| crystal | functional | remark | result |
|---|---|---|---|
| melt-quenched amorphous Ca32Ge22Se46 | ML-r2SCAN meta-GGA | a learned potential made the glass | low-frequency dielectric constant 15.7 |
| Eu contact to InGaP2 (110) | ML-r2SCAN with HSE06 band edges | this method failed a lab check | Schottky barrier Φn 0.70 eV |